Machine-learning estimates, not calculations

Formula  Symmetry  System  Method  Remark  Result
hafnium(IV) silicate  #141  complex of Ti at the Hf position and Na at the Si position (Ti_Hf–Na_Si)  estimated HSE  shallow levels aren't counted  transition level ε(-/2-) measured from the VBM 2.45 eV
zinc-blende SiGe  F-43m  Bi on Si's site next to Sn on Ge's site, an ordered alloy  estimated HSE  shallow levels aren't counted  transition level ε(+/-) measured from the VBM 1.04 eV
alpha-quartz silicon(IV) oxide  -  complex of Se at the O position and C at the Si position (Se_O–C_Si)  surrogate HSE  shallow levels aren't counted  transition level ε(0/2-) measured from the VBM 7.14 eV
wurtzite AlN  P63mc  As on N's site next to P on Al's site  ML-predicted HSE  shallow levels aren't counted  transition level ε(0/2-) measured from the VBM 4.86 eV
4H-carborundum  #186  complex of interstitial O and In at the C position (O_i–In_C)  surrogate HSE  shallow levels aren't counted  transition level ε(3+/2+) measured from the VBM 0.17 eV
cuprite red copper oxide  -  complex of interstitial Cl and F at the O position (Cl_i–F_O)  estimated HSE  shallow levels aren't counted  transition level ε(2+/+) measured from the VBM 0 eV
alpha-germanium  -  complex of a Bi substitutional and an Au substitutional (Bi_Ge–Au_Ge)  surrogate HSE  shallow levels aren't counted  transition level ε(-/2-) measured from the VBM 0.71 eV
rhombohedral perovskite lanthanum aluminium oxide  -  complex of Hf at the Al position and C at the O position (Hf_Al–C_O)  ML-predicted HSE  shallow levels aren't counted  transition level ε(7+/5+) measured from the VBM 1.64 eV
monoclinic HfO2  P21/c  Na on Hf's site next to Zr on Hf's site  ML-estimated HSE  shallow levels aren't counted  transition level ε(+/0) measured from the VBM 0.63 eV
hexagonal lanthanum sesquioxide  -  complex of interstitial Cu and Si at the La position (Cu_i–Si_La)  ML-estimated HSE  shallow levels aren't counted  transition level ε(2+/0) measured from the VBM 4.18 eV
GaAs  -  selenium-for-arsenic substitution adjacent to a bromine-for-arsenic substitution  ML-predicted HSE  shallow levels aren't counted  transition level ε(3+/+) measured from the VBM 0.73 eV
cubic scandium sesquioxide  #206  complex of Si at the Sc position and S at the O position (Si_Sc–S_O)  ML-HSE  shallow levels aren't counted  transition level ε(3+/+) measured from the VBM 1.79 eV
monoclinic ZrO2  P21/c  Li on Zr's site next to interstitial K  ML-HSE  shallow levels aren't counted  transition level ε(0/2-) measured from the VBM 1.52 eV
α-Al2O3  R-3c  As on O's site next to Zr on Al's site  ML-predicted HSE  shallow levels aren't counted  transition level ε(-/2-) measured from the VBM 7.5 eV
HfZrO4  Pc  W on Hf's site next to Zn on Hf's site, an ordered alloy  estimated HSE  shallow levels aren't counted  transition level ε(-/2-) measured from the VBM 3.87 eV
Si2N2O  Cmc21  Sn on Si's site next to a vacancy of N  surrogate HSE  shallow levels aren't counted  transition level ε(2-/3-) measured from the VBM 5.87 eV
rutile titanium(IV) oxide  #136  complex of W at the Ti position and Cu at the Ti position (W_Ti–Cu_Ti)  ML-predicted HSE  shallow levels aren't counted  transition level ε(-/2-) measured from the VBM 2.9 eV
B1 magnesium monoxide  -  complex of P at the Mg position and Cd at the Mg position (P_Mg–Cd_Mg)  ML-predicted HSE  shallow levels aren't counted  transition level ε(+/-) measured from the VBM 5.16 eV
elemental silicon-I  -  complex of interstitial Ni and interstitial Co (Ni_i–Co_i)  ML-HSE  shallow levels aren't counted  transition level ε(+/0) measured from the VBM 1.02 eV
wurtzite zinc monoxide  -  complex of Y at the Zn position and Sn at the Zn position (Y_Zn–Sn_Zn)  ML-estimated HSE  shallow levels aren't counted  transition level ε(2+/+) measured from the VBM 2.08 eV
monoclinic gallium sesquioxide  -  complex of W at the Ga position and Ge at the Ga position (W_Ga–Ge_Ga)  ML-estimated HSE  shallow levels aren't counted  transition level ε(2+/+) measured from the VBM 3.22 eV
zinc-blende InP  F-43m  vacancy of P next to interstitial vanadium (V, which isn't a vacancy)  estimated HSE  shallow levels aren't counted  transition level ε(2+/+) measured from the VBM 0.81 eV
zincblende gallium(III) antimonide  #216  complex of F at the Sb position and Be at the Ga position (F_Sb–Be_Ga)  ML-predicted HSE  shallow levels aren't counted  transition level ε(+/-) measured from the VBM 0.46 eV
cubic diamond (carbon)  -  complex of a Si substitutional and a B substitutional (Si_C–B_C)  estimated HSE  shallow levels aren't counted  transition level ε(+/0) measured from the VBM 0.29 eV
zircon-type ZrSiO4  -  complex of Na at the Zr position and In at the Si position (Na_Zr–In_Si)  ML-predicted HSE  shallow levels aren't counted  transition level ε(0/-) measured from the VBM 0.84 eV
zincblende cadmium(II) telluride  -  complex of interstitial O and Ag at the Cd position (O_i–Ag_Cd)  ML-predicted HSE  shallow levels aren't counted  transition level ε(0/-) measured from the VBM 0.38 eV
2H-tungsten(IV) selenide  -  complex of O at the Se position and Al at the W position (O_Se–Al_W)  ML-predicted HSE  shallow levels aren't counted  transition level ε(0/-) measured from the VBM 0.15 eV
CaF2  Fm-3m  Ag on Ca's site next to a vacancy of F  ML-HSE  shallow levels aren't counted  transition level ε(0/-) measured from the VBM 7.8 eV
bixbyite diindium trioxide  #206  complex of interstitial Li and B at the In position (Li_i–B_In)  surrogate HSE  shallow levels aren't counted  transition level ε(2+/+) measured from the VBM 0.39 eV
α-quartz germanium(IV) oxide  #152  complex of interstitial K and Zn at the Ge position (K_i–Zn_Ge)  ML-HSE  shallow levels aren't counted  transition level ε(0/-) measured from the VBM 1.76 eV
indium gallium zinc oxide  #10  complex of Sc at the Zn position and S at the O position (Sc_Zn–S_O), compositionally ordered alloy  ML-HSE  shallow levels aren't counted  transition level ε(5+/3+) measured from the VBM 0.25 eV
h-boron nitride  -  complex of Si at the B position and Fe at the B position (Si_B–Fe_B)  surrogate HSE  shallow levels aren't counted  transition level ε(-/2-) measured from the VBM 4.55 eV